ML-r2SCAN gives orthorhombic TaSr3P3 [No. 63] a conduction-band effective mass along c of 0.58 m_0.

ML-r²SCAN+rVV10 and r²SCAN gives BaAu2GeOS3 [P1] a hydrostatic d coefficient magnitude of 2.26 pC/N.

ML-r2SCAN gives cubic IrZnLiH6 [No. 216] an E(VB) − E(VB−1) in the spin channel of the valence-band maximum of 0.016 eV.

ML-r2SCAN gives orthorhombic ZnCoSi2Ag2Ru [No. 71] a T_lum (film thickness 10 nm) of 27.7 %.